* KNbMoO₆ [#46]: ML-G0W0 with spin-orbit coupling estimated band gap 4.59 eV
* beryllium telluride (001) contacted by pentaniobium trisilicide: ML-DFT-r2SCAN interface energy 1.43 J/m²
* Fm-3m NaCl(110) on Fdd2 TiP2S6(110): ML-r2SCAN+rVV10 (remark: this method failed a lab check) work of separation 0.20 J/m²
* 2L-AlGeTe₃: ML-r2SCAN+rVV10 (remark: this method failed a lab check) work of separation 0.249 J/m²
* Sr₂Hg₂Sb₃ [#12], point defect Co_Sb, optimal growth conditions for forming the defect: ML-r2SCAN with HSE06 band edges (remark: further charges may be stable) formation energy with Fermi level in mid gap 2.15 eV
* Hf₃Be on top of a-HfO₂: ML-DFT-r2SCAN (remark: a learned potential made the glass) unrelaxed work of separation 3.87 J/m²
* SrNiF₄(1 1 0) slab [#118]: ML-r2SCAN+U surface energy 0.64 J/m²
* Al₄Ga₂Si₁₅S₇O₃₂ [#14], point defect F_S: ML-r2SCAN with HSE06 band edges (remark: further charges may be stable) transition level above valence band (+1/0) 3.17 eV
* LaNiIn [#62]: ML-DFT-r2SCAN plasma frequency 2.56 eV
* Ni₃P₁₃ [#38]: ML-r2SCAN, quasi-harmonic to first order mean linear thermal expansion at 300 K by r2SCAN 8.7 10⁻⁶/K
* CaEu(CN₂)Cl₂ [#11]: ML-DFT-PBEsol formation energy -1.60 eV per atom
* Ac₇SbSe₂₀(2 0 -1) slab [#8]: ML-r2SCAN+rVV10 surface energy 0.46 J/m²